Note: every value here is a machine-learned estimate of the named method's result; none was calculated or measured. Some random noise has been added.

The estimated r²SCAN result for the interfacial dopant segregation energy of molybdenum at an interstitial site at the plane of contact between a-TaYO4 and Si (100) (remark: an idealized interface; a learned potential made the glass) is 0.10 eV.
The value we adopt for the estimated r²SCAN dopant segregation energy (best interface site relative to the semiconductor interior, negative if the interface is preferred) of a substitutional zinc atom at the interface of Zn (hcp) on Si (100) (remark: an idealized interface) is -1.74 eV.
In this work, the interfacial segregation energy for the LaGe (relaxed from COD 7222537)/Si (100) heterointerface hosting interstitial sulfur (remark: an idealized interface) at the estimated r²SCAN level is -4.18 eV.
The estimated r²SCAN number for the interfacial segregation energy of the O_i defect in the interfacial region of V4As3/Si (111) (remark: an idealized interface) is -0.3 eV.
Note that the estimated r²SCAN segregation energy for the fluorine interstitial at the interface of TaGe2 on Si (110) (remark: an idealized interface) is -1.39 eV.
Going by estimated r²SCAN, the segregation energy per dopant atom for the Ta_i defect in the interfacial region of Mg/Si (110) (remark: an idealized interface) should be -1.8 eV.
In this work, the dopant segregation energy (positive if the dopant prefers the semiconductor interior to every interface site) for the W_i defect sitting between the Zr5Ge3 film and the Si (110) surface (remark: an idealized interface) at the estimated r²SCAN level is -2.49 eV.
Estimated interfacial segregation energy (energy at the preferred interface site, taking the semiconductor interior as zero) for one vanadium atom in an interstitial position where HfIr3 meets Si (100) (remark: an idealized interface) (estimated r²SCAN): about -2.9 eV.
What does estimated r²SCAN give for the segregation energy (minimum dopant energy over interface sites minus its energy within the semiconductor) of the S_Ge substitutional defect located at the Ge (100)/Hf2Si boundary (remark: an idealized interface)? -3.7 eV.
For reference, the estimated r²SCAN segregation energy (minimum dopant energy over interface sites minus its energy within the semiconductor) for one scandium atom in an interstitial position located at the Si (100)/HfGe2 boundary (remark: an idealized interface) is about -1.7 eV.
The entry for the indium-on-Si substitution at the VSi2/Si (110) interface (remark: an idealized interface) records the estimated r²SCAN interface segregation energy as -1.30 eV.
The segregation energy (energy change on moving the dopant from inside the semiconductor to its most stable interface site) that estimated r²SCAN assigns to an extra copper atom between lattice sites at the interface between WC and Si (100) (remark: an idealized interface) is about -0.9 eV.
